| crystal | space group | case | theory | remark | result |
|---|---|---|---|---|---|
| non-crystalline 82SiO2–11CaO–7TiO2 (mol%) | - | - | ML-r²SCAN+rVV10 | a learned potential made the glass | formation energy -3.03 eV/atom |
| triclinic Ni2P2O7 | P-1, no. 2 | (10-1) surface, from the bulk band edges | ML-r2SCAN | - | ionization energy 7.58 eV |
| monoclinic VNb4Te4 | Cm, no. 8 | (51-2) surface | ML-RPBE | - | adsorption energy of N2 by RPBE -0.08 eV |
| Cr3Ni13 | Amm2 | - | ML-r2SCAN | - | formation energy 0.05 eV per atom |
| film of tetragonal Ti5Se4(110) on rhombohedral gallium(10-11) | - | - | ML-r²SCAN+rVV10 | this method failed a lab check | work of separation 0.98 J/m² |
| In0.875Al0.125As0.875P0.125/In0.5Ga0.5As on InP(001) | - | - | ML-HSE06 + spin-orbit coupling | this method failed a lab check | hole barrier from the first layer into the second -0.03 eV |
| orthorhombic SrY10HfSi17Ru | Pmm2, no. 25 | - | ML-r2SCAN | - | plasma frequency 2.85 eV |
| two-layer MnTe2 | - | - | ML-r²SCAN+rVV10 | this method failed a lab check | work of separation 0.384 J/m² |
| MgZrZnGa | P-4m2 | (102) surface | an ML model of the study of adsorption in HSE06 (starting from r²SCAN's structures) | - | adsorption energy of H by HSE06 -0.82 eV |
| hexagonal BiSc8P6Se | P6_3/mmc, no. 194 | - | ML-r2SCAN | - | plasma frequency 2.90 eV |
| molybdenum(110) in contact with Sn-terminated calcium stannate (010) (orthorhombic perovskite type) | - | - | ML-r²SCAN+rVV10 with HSE06 band edges | - | electron barrier 0.72 eV |
| RbSrVS4 | P21/m | - | ML-r²SCAN+rVV10 | - | predicted band gap 1.75 eV |
| film of cubic strontium oxide (100) on tetragonal AlInP2(112) [zincblende (110)], coincidence cell 3 | - | - | ML-r²SCAN+rVV10 | this method failed a lab check | work of separation 0.71 J/m² |
| orthorhombic InCa3N3 | Cmc2_1, no. 36 | - | ML-r2SCAN | - | predicted band gap 1.08 eV |
| two-layer TiNbSe4 | - | - | ML-r²SCAN+rVV10 | this method failed a lab check | work of separation 0.356 J/m² |
| bilayer HfSeTe | - | - | ML-r²SCAN+rVV10 | this method failed a lab check | work of separation 0.292 J/m² |
| monoclinic Ir4Si5(001) contact to rhombohedral yttrium oxyfluoride (0001) | - | - | ML-r²SCAN+rVV10 with HSE06 band edges | this method failed a lab check | electron barrier 2.43 eV |
| Hf2TiS6 | C2/m | Sb on Hf's site, in the growth that favours it most | ML-r²SCAN+rVV10 with HSE06 band edges | further charges may be stable | formation energy with Fermi level in mid gap 0.39 eV |
| junction between potassium niobate and BaTi0.75Ge0.25O3, (001) orientation, at the in-plane lattice constant of KTaO3 | - | - | an ML model of a dielectric-dependent hybrid + spin-orbit coupling | this method failed a lab check | electron barrier from the first layer into the second 0.54 eV |
| non-crystalline Ge34S61Si5 | - | - | ML-HSE06 | a learned potential made the glass | predicted gap without tail states 2.80 eV |
| tetragonal Be3MnTe2Se2 | I-42m, no. 121 | - | ML-r2SCAN | - | static dielectric constant 8.4 |
| monoclinic AlCa11P9 | P2_1, no. 4 | - | ML-r2SCAN | - | static dielectric constant 17.4 |
| tetragonal HgF2 | P4_2/nmc, no. 137 | - | ML-DD-r²SCANH with spin-orbit coupling | - | predicted band gap 4.30 eV |
| Mg12Cu3Ag3RuRh2 | I422 | - | ML-r2SCAN | - | bulk modulus 78 GPa |